# Output of a DFT surrogate for real and hypothetical materials (not calculations)

crystal	symmetry	functional	remark	predicted E_gap [eV]
B₂AsP	No. 156	an ML model of an optimally tuned hybrid with spin-orbit coupling	-	1.6
Ba₄SbO₈P	No. 14	ML-hybrid DFT (HSE06)	-	4.6
W₃Y₂O₁₂	No. 32	ML-DD-r2SCANH with spin-orbit coupling	-	7.6
Lu₂Pb₂O₇	No. 227	ML-DD-r2SCANH with spin-orbit coupling	-	2.6
K3Mn3Ga2Br2Cl13	C2/m	ML-hybrid DFT (HSE06)	-	4.4
TiMnAgS₄	No. 74	ML-hybrid DFT (HSE06)	-	0.0
Zn₄SrBaN₄	No. 164	ML-hybrid DFT (HSE06)	-	1.2
KIn₃Cr₂S₁₄H₆	No. 166	ML-hybrid DFT (HSE06)	-	1.5
Mn₂PdIrY	No. 119	ML-hybrid DFT (HSE06)	-	0.0
Sr5Sn3F	I4/mcm	ML-hybrid DFT (HSE06)	-	0.0
ZrFePo	F-43m	ML-HSE06+D3	-	1.4
Y2AlP	Cmcm	ML-hybrid DFT (HSE06)	-	0.0
AgYbFr₂F₆	No. 225	ML-hybrid DFT (HSE06)	-	4.5
CoLiC	No. 129	ML-hybrid DFT (HSE06)	-	0.0
CuRbCl₃	No. 14	ML-hybrid DFT (HSE06)	-	2.8
CuAg₂AsS₄	No. 31	ML-hybrid DFT (HSE06)	-	1.2
Al₃GaW₃Ge₂	No. 5	ML-hybrid DFT (HSE06)	-	0.0
BiIn₂Cr₄ScO₁₂	No. 146	ML-hybrid DFT (HSE06)	-	3.8
Ti3IrN	P63/mmc	ML-hybrid DFT (HSE06)	-	0.0
InSi₃N₅	No. 8	ML-hybrid DFT (HSE06)	-	3.4
MgNd₂Se₄	No. 227	ML-HSE06+D3	4f levels left out	1.9
Ga₄HgAs₄Te	No. 160	ML-hybrid DFT (HSE06)	-	0.6
In₂Sr₃BaO₆Cl₂	No. 113	ML-hybrid DFT (HSE06)	-	3.5
Au₂ZnBr₄	No. 121	ML-hybrid DFT (HSE06)	-	1.7